Estimates, from a fitted model

Columns: ML-estimated microhardness [gigapascals]; ML-estimated bulk modulus [gigapascals]; ML-estimated melting point [K]; ML-estimated linear thermal expansion coefficient [10⁻⁶/K]; ML-estimated volume per atom [Å³]
Cs3SiTe3: 0.9 12.2 930 29.7 44
Na7Co2CuF15: 2.6 48.0 951 23.9 12.3
CuMnS7Y3: 3.9 73 1503 11.2 20
I4/mcm Ge2Rh5Y: 6.6 182 1779 11.1 15.5
N2O3Pr4: 9 116 1951 10.1 16.8
CdS3TeZn3: 1.8 67 1532 7.3 23
Ce4Co0.8Ni1.2In0.986Ge4: 4.8 79 1522 14.1 22
EuGaCuS2.55Se0.45: 2.6 54 1334 11.1 22
Ni0.38Pt0.02Fe0.4Cr0.2: 2.0 165 1491 12.8 12.0
Cd9Cl12Eu2S6: 1.3 36.7 1011 16.1 25
Ta0.5Ti0.5C2: 30 266 2758 6.8 9.7
CaOSi: 7.4 80 1725 12.6 17.3
EuLiS3Sm: 2.5 52 1668 15.1 23
Fm-3m ZnNiPdRu: 2.5 192 1334 12.1 13.3
Y0.95Ho0.05O5.7: 2.9 32.0 702 20.9 14.7
P3_121 Se0.78Te0.22: 0.9 17.7 582 27.4 28